Q: What does ML-r2SCAN+rVV10 with HSE06 band edges give for HfO2(111) [Fm-3m] grown on YCuO2(100) [Pnma]?
A: The valence band discontinuity ΔEv (positive if higher in HfO2) is -1.90 eV.

Q: What does ML-r2SCAN+rVV10 with HSE06 band edges give for I-42d AgInS2(110) on Pbam Ca2SnO4(010)?
A: The valence band discontinuity ΔEv (positive if higher in AgInS2) is 1.94 eV.

Task: estimate the ML-r2SCAN+rVV10 with HSE06 band edges result for GaAs(111)B [F-43m] grown on MoTe2(0001) [P63/mmc].
Answer: valence band discontinuity ΔEv (positive if higher in GaAs) 0.81 eV

Task: estimate the ML-r2SCAN+rVV10 with HSE06 band edges result for KCl(100) [Fm-3m] grown on CaF2(110) [Fm-3m].
Answer: valence band discontinuity ΔEv (positive if higher in KCl) 1.94 eV

Q: What does ML-r2SCAN+rVV10 with HSE06 band edges give for SrO(100) [Fm-3m] grown on Ag2BaSnSe4(010) [I222]?
A: The valence band discontinuity ΔEv (positive if higher in SrO) is -0.58 eV.

Q: What does ML-r2SCAN+rVV10 with HSE06 band edges give for R-3 ZnPdF6(01-12) on I-42d SiO2(101)?
A: The valence band discontinuity ΔEv (positive if higher in ZnPdF6) is -0.56 eV.

Q: What does ML-r2SCAN+rVV10 with HSE06 band edges give for Cmcm InI(111) on P21/c LaTaO4(001)?
A: The valence band discontinuity ΔEv (positive if higher in InI) is 3.20 eV.

Q: What does ML-r2SCAN+rVV10 with HSE06 band edges give for KSmS2(10-14) [R-3m] grown on ScAlO3(100) [Pnma] (remark: 4f levels left out)?
A: The valence band discontinuity ΔEv (positive if higher in KSmS2) is 2.09 eV.

Q: What does ML-r2SCAN+rVV10 with HSE06 band edges give for Fm-3m RbCl(110) on Fm-3m Mg2Si(111)?
A: The valence band discontinuity ΔEv (positive if higher in RbCl) is -5.22 eV.

Task: estimate the ML-r2SCAN+rVV10 with HSE06 band edges result for R-3c Cr2O3(10-11) on R-3m Sb2Te3(0001).
Answer: valence band discontinuity ΔEv (positive if higher in Cr2O3) -1.94 eV

Q: What does ML-r2SCAN+rVV10 with HSE06 band edges give for Pnma LaAsTe(001) on P-421m BaS3(100)?
A: The valence band discontinuity ΔEv (positive if higher in LaAsTe) is 1.29 eV.

Q: What does ML-r2SCAN+rVV10 with HSE06 band edges give for Si(111) [Fd-3m] grown on RhF3(0001) [R-3c]?
A: The valence band discontinuity ΔEv (positive if higher in Si) is 1.85 eV.

Task: estimate the ML-r2SCAN+rVV10 with HSE06 band edges result for SnO(001) [P4/nmm] grown on NaH(100) [Fm-3m].
Answer: valence band discontinuity ΔEv (positive if higher in SnO) 0.80 eV

Q: What does ML-r2SCAN+rVV10 with HSE06 band edges give for GeSe(001) [Pnma] grown on TaON(100) [P21/c]?
A: The valence band discontinuity ΔEv (positive if higher in GeSe) is 2.40 eV.

Task: estimate the ML-r2SCAN+rVV10 with HSE06 band edges result for Fm-3m SnTe(100) on Pnma LaAsTe(101).
Answer: valence band discontinuity ΔEv (positive if higher in SnTe) 0.35 eV

Task: estimate the ML-r2SCAN+rVV10 with HSE06 band edges result for Li2S(111) [Fm-3m] grown on ZnTe(111)A [F-43m], fit 3.
Answer: valence band discontinuity ΔEv (positive if higher in Li2S) -1.75 eV

Task: estimate the ML-r2SCAN+rVV10 with HSE06 band edges result for NaF(100) [Fm-3m] grown on ZnCdTe2(112) [P-4m2] [zincblende (110)], fit 2.
Answer: valence band discontinuity ΔEv (positive if higher in NaF) -4.24 eV

Task: estimate the ML-r2SCAN+rVV10 with HSE06 band edges result for Fm-3m K2PtCl6(110) on Fm-3m PbS(110).
Answer: valence band discontinuity ΔEv (positive if higher in K2PtCl6) -2.66 eV

Q: What does ML-r2SCAN+rVV10 with HSE06 band edges give for RbNdSe2(0001) [R-3m] grown on TaBO4(110) [I41/amd] (remark: 4f levels left out)?
A: The valence band discontinuity ΔEv (positive if higher in RbNdSe2) is 4.64 eV.

Q: What does ML-r2SCAN+rVV10 with HSE06 band edges give for P4/nmm ThOTe(001) on P-3m1 Ge2As2Te5(0001)?
A: The valence band discontinuity ΔEv (positive if higher in ThOTe) is -0.60 eV.

Task: estimate the ML-r2SCAN+rVV10 with HSE06 band edges result for TlI(001) [Cmcm] grown on RbCl(100) [Fm-3m], fit 2.
Answer: valence band discontinuity ΔEv (positive if higher in TlI) 1.95 eV

Task: estimate the ML-r2SCAN+rVV10 with HSE06 band edges result for AgCuS(110) [Cmcm] grown on InPO4(001) [Cmcm].
Answer: valence band discontinuity ΔEv (positive if higher in AgCuS) 1.93 eV

Q: What does ML-r2SCAN+rVV10 with HSE06 band edges give for SrCl2(111) [Fm-3m] grown on NaBiO3(0001) [R-3]?
A: The valence band discontinuity ΔEv (positive if higher in SrCl2) is -0.35 eV.

Task: estimate the ML-r2SCAN+rVV10 with HSE06 band edges result for K2PtS2(011) [Immm] grown on Cu2ZnSnS4(001) [I-4], fit 2.
Answer: valence band discontinuity ΔEv (positive if higher in K2PtS2) -0.20 eV

Q: What does ML-r2SCAN+rVV10 with HSE06 band edges give for CdS(10-10) [P63mc] grown on NaCl(100) [Fm-3m]?
A: The valence band discontinuity ΔEv (positive if higher in CdS) is 1.90 eV.

Task: estimate the ML-r2SCAN+rVV10 with HSE06 band edges result for GaAs(100) [F-43m] grown on Te(10-10) [P3121].
Answer: valence band discontinuity ΔEv (positive if higher in GaAs) -0.27 eV

Q: What does ML-r2SCAN+rVV10 with HSE06 band edges give for Ca3PN(110) [Pm-3m] grown on GaAs(111)A [F-43m], fit 2?
A: The valence band discontinuity ΔEv (positive if higher in Ca3PN) is 0.02 eV.

Q: What does ML-r2SCAN+rVV10 with HSE06 band edges give for Zn3Mo2O9(10-2) [P21/m] grown on InSe(0001) [P63/mmc]?
A: The valence band discontinuity ΔEv (positive if higher in Zn3Mo2O9) is -1.49 eV.

Q: What does ML-r2SCAN+rVV10 with HSE06 band edges give for Ba3V2O8(0001) [R-3m] grown on LaAlO3(0001) [R-3c]?
A: The valence band discontinuity ΔEv (positive if higher in Ba3V2O8) is 0.36 eV.

Q: What does ML-r2SCAN+rVV10 with HSE06 band edges give for LaOS(110) [Cmce] grown on MoSe2(0001) [P63/mmc]?
A: The valence band discontinuity ΔEv (positive if higher in LaOS) is 0.91 eV.

Task: estimate the ML-r2SCAN+rVV10 with HSE06 band edges result for R-3m SmSI(0001) on F-43m AlSb(110) (remark: 4f levels left out).
Answer: valence band discontinuity ΔEv (positive if higher in SmSI) -1.71 eV

Task: estimate the ML-r2SCAN+rVV10 with HSE06 band edges result for Fm-3m SnTe(110) on F-43m LuNiSb(110).
Answer: valence band discontinuity ΔEv (positive if higher in SnTe) -0.04 eV